README: all listed values are machine-learned estimates of what the stated method would give and should not be cited as calculations or measurements. Some random noise has been added.

We report the estimated r2SCAN+rVV10 relaxed work of separation for an interface holding 0.29 ML of Mg between Ni(111) and monoclinic tungsten trioxide-type WO3(010) (remark: this method failed a lab check: a work of adhesion's change between two substrates) as 1.7 J/m².
We report the estimated HSE06 attachment energy (one extra neutral interstitial joining a neutral cluster, positive if bound) for Mn at an interstitial site added to the vacancy-dopant cluster ZnV in Si as 2.4 eV.
In the estimated r2SCAN description of TiN(001)/fluorite-type ThO2(111) with 3.2 atoms of C per square nanometre between film and substrate (remark: not checked against measurements), the work of separation is about 0.37 J/m².
Note on the first-neighbour pair formed by B at an interstitial site and the Se_O substitutional defect in LaAlO3 (R-3c): neutral-pair binding energy (positive when the pair is more stable than its separate neutral parts) with estimated HSE06 is 0.7 eV.
For a layer of TiAl(101) on a substrate of MnP-type NiGe(111) with 5.7e14 O atoms per square centimetre sandwiched between them (remark: this method has passed no lab check, and failed one on pairs that react), the impurity-modified work of separation at the estimated r2SCAN+rVV10 level of theory is 1.64 J/m².
The interfacial segregation energy for interstitial C at the plane of contact between amorphous Tb2O3 and Si(001) (remark: an idealized interface; a learned potential made the glass), according to estimated r2SCAN, is -0.17 eV.
The entry for the TiAl(101)/TaB(111) (CrB structure) boundary decorated with 12.3 N atoms per square nanometre (remark: this method has passed no lab check, and failed one on pairs that react) records the estimated r2SCAN+rVV10 work of separation (relaxed, with the impurity staying on whichever surface gives the lower energy) as about 2.5 J/m2.
